Estimates, from a fitted model

# ML-estimated highest optical phonon frequency [cm⁻¹]
SmTaAs2S2O11 is 1125
ZrAg₂O₃ is 655
Sn₃MoSe₃S₂ is 346
Lu₂Cu₃P₃.₆As₀.₄O₁₆ is 1206
La₂YFe₄Sb₁₃ is 235
Zn₀.₇₁Be₀.₂₉Se is 493
Rh₀.₄Pb₂.₆ is 133
SmGdGe is 179
Ga₂In is 170
TbPPd is 269
Ag₂SiP₂ is 480
As₁.₁₄Fe₀.₈₆O₃ is 836
Ba2LaTaO6 is 779
Gd₂MnO₄ is 634
Cd₄SbPO is 385
HBrO2 is 2206